Within ML-HSE06, the (201) surface of Ni2VO2(PO4) (C2/m) (from the bulk band edges) is found to have an electron affinity χ of 4.02 eV.
Within ML-HSE06, the RbCsTiO3(010) surface (No. 15) (from the bulk band edges) is found to have an electron affinity χ of -0.85 eV.
the Zn8Al10O5(GaO3)12(001) surface (No. 2) (from the bulk band edges) was studied in ML-r²SCAN, where its electron affinity χ equals 3.43 eV.
the SrMnNi2F12(120) surface (No. 19) (from the bulk band edges) was studied in ML-HSE06, where its electron affinity χ equals 7.59 eV.
Within ML-HSE06, a (010) slab of aluminum monoselenide (AlSe) (No. 58) (from the bulk band edges) is found to have an electron affinity χ of 3.87 eV.
Within ML-HSE06, a (100) slab of cesium tetrathiomolybdate (Cs2MoS4) (No. 62) (from the bulk band edges) is found to have an electron affinity χ of 3.15 eV.
the Cu4MgFeGe2S8(102) surface (No. 38) (from the bulk band edges) was studied in ML-r²SCAN, where its electron affinity χ equals 4.65 eV.
the Na2RuF6(101) surface (No. 136) (from the bulk band edges) was studied in ML-HSE06, where its electron affinity χ equals 4.53 eV.